Compound & Functional & Remark & Mean coordination of the cations \\
\hline
amorphous La44Nb32Ba24 oxide & ML-r²SCAN+rVV10 & a learned potential made the glass & 6.51 \\
melt-quenched amorphous 48.3SiO$_{2}$·39.3GeO$_{2}$·12.4B$_{2}$O$_{3}$ & ML-r²SCAN+rVV10 & a learned potential made the glass & 3.79 \\
melt-quenched amorphous 84.3HfO$_{2}$·10.2CaO·1.5P$_{2}$O$_{5}$·4.1TiO$_{2}$ & ML-r²SCAN+rVV10 & a learned potential made the glass & 6.29 \\
melt-quenched amorphous 48.3SnO$_{2}$·21.4In$_{2}$O$_{3}$·16.6Al$_{2}$O$_{3}$·13.8HfO$_{2}$ & ML-r²SCAN+rVV10 & a learned potential made the glass & 5.58 \\
amorphous Ta84Sn9Ni7 oxide & ML-r²SCAN+rVV10 & a learned potential made the glass & 5.62 \\
melt-quenched amorphous Si$_{0.54}$Al$_{0.33}$Ba$_{0.13}$O$_{1.37}$N$_{0.223}$ & ML-r²SCAN+rVV10 & a learned potential made the glass & 4.57 \\
melt-quenched amorphous 58.2HfO$_{2}$·14.2Ga$_{2}$O$_{3}$·14.2Al$_{2}$O$_{3}$·13.5Lu$_{2}$O$_{3}$ & ML-r²SCAN+rVV10 & a learned potential made the glass & 5.60 \\
amorphous Nb70Ta21Zr9 oxide & ML-r²SCAN+rVV10 & a learned potential made the glass & 5.66 \\
melt-quenched amorphous 74.2ZrO$_{2}$·25.8La$_{2}$O$_{3}$ & ML-r²SCAN+rVV10 & a learned potential made the glass & 6.61 \\
melt-quenched amorphous 51.5B$_{2}$O$_{3}$·48.5TiO$_{2}$ & ML-r²SCAN+rVV10 & a learned potential made the glass & 3.79 \\
amorphous Ta65Ba20Pb15 oxynitride with 32% N & ML-r²SCAN+rVV10 & a learned potential made the glass & 5.75 \\
melt-quenched amorphous Si$_{0.53}$Ca$_{0.23}$Hf$_{0.24}$O$_{0.998}$N$_{0.514}$ & ML-r²SCAN+rVV10 & a learned potential made the glass & 4.93 \\
melt-quenched amorphous 83ZnO·17GeO$_{2}$ & ML-r²SCAN+rVV10 & a learned potential made the glass & 4.19 \\
melt-quenched amorphous Si$_{0.74}$Y$_{0.26}$O$_{0.677}$N$_{0.795}$ & ML-r²SCAN+rVV10 & a learned potential made the glass & 4.61 \\
melt-quenched amorphous 84La$_{2}$O$_{3}$·9Al$_{2}$O$_{3}$·7Y$_{2}$O$_{3}$ & ML-r²SCAN+rVV10 & a learned potential made the glass & 6.17 \\
melt-quenched amorphous 45.2ZrO$_{2}$·21.2Nb$_{2}$O$_{5}$·15.8Y$_{2}$O$_{3}$·17.8MgO & ML-r²SCAN+rVV10 & a learned potential made the glass & 6.19 \\
melt-quenched amorphous Si$_{0.5}$La$_{0.37}$Al$_{0.13}$O$_{1.384}$N$_{0.244}$ & ML-r²SCAN+rVV10 & a learned potential made the glass & 5.20 \\
melt-quenched amorphous Hf$_{0.67}$La$_{0.26}$Al$_{0.07}$O$_{0.898}$N$_{0.624}$ & ML-r²SCAN+rVV10 & a learned potential made the glass & 5.85 \\
melt-quenched amorphous Zr$_{0.71}$La$_{0.29}$O$_{0.986}$N$_{0.579}$ & ML-r²SCAN+rVV10 & a learned potential made the glass & 6.03 \\
amorphous Au47Al44Sc9 oxide & ML-r²SCAN+rVV10 & a learned potential made the glass & 4.82 \\
amorphous Zn42Al30N28 oxide & ML-r²SCAN+rVV10 & a learned potential made the glass & 4.26 \\
melt-quenched amorphous 63.7SiO$_{2}$·20.6Y$_{2}$O$_{3}$·11.2TiO$_{2}$·4.4Al$_{2}$O$_{3}$ & ML-r²SCAN+rVV10 & a learned potential made the glass & 5.00 \\
melt-quenched amorphous Hf$_{0.92}$Y$_{0.08}$O$_{1.653}$N$_{0.204}$ & ML-r²SCAN+rVV10 & a learned potential made the glass & 6.32 \\
melt-quenched amorphous Hf$_{0.45}$Al$_{0.22}$Si$_{0.21}$Zr$_{0.12}$O$_{1.398}$N$_{0.328}$ & ML-r²SCAN+rVV10 & a learned potential made the glass & 5.35 \\